| formula | method | remark | effective work function [eV] |
|---|---|---|---|
| crystalline W3AlN4 on an Al2O3 substrate, interfacial oxygen 4.5 nm⁻² | ML-r²SCAN | a learned potential made the glass; this method failed a lab check | 4.66 |
| crystalline Cr3V on a ZrO2 substrate | ML-r²SCAN | a learned potential made the glass; this method failed a lab check | 3.85 |
| crystalline MoZrC2 on a ZrO2 substrate | ML-r²SCAN | a learned potential made the glass; this method failed a lab check | 4.03 |
| crystalline Ta3YN4 on a SiO2 substrate | ML-r²SCAN | a learned potential made the glass; this method failed a lab check | 3.72 |
| Sb3Pd on amorphous ZrO2 | ML-r²SCAN | a learned potential made the glass; this method failed a lab check | 4.67 |
| TiSi3 on a ZrO2 substrate | ML-r²SCAN | a learned potential made the glass; this method failed a lab check | 3.99 |
| W3Tl on a HfO2 substrate | ML-r²SCAN | a learned potential made the glass; this method failed a lab check | 4.05 |
| FeW on amorphous Al2O3 | ML-r²SCAN | a learned potential made the glass; this method failed a lab check | 4.19 |
| crystalline Zr3HfC4 on a HfSiO4 substrate | ML-r²SCAN | a learned potential made the glass; this method failed a lab check | 4.73 |
| IrPt on amorphous HfO2 with 4.5 O/nm² between them | ML-r²SCAN | a learned potential made the glass; this method failed a lab check | 5.83 |
| largely disordered Zn3Tl on a HfO2 substrate | ML-r²SCAN | a learned potential made the glass; this method failed a lab check | 3.88 |
| Ir3Al on an Al2O3 substrate, interfacial oxygen 4.5 nm⁻² | ML-r²SCAN | a learned potential made the glass; this method failed a lab check | 5.14 |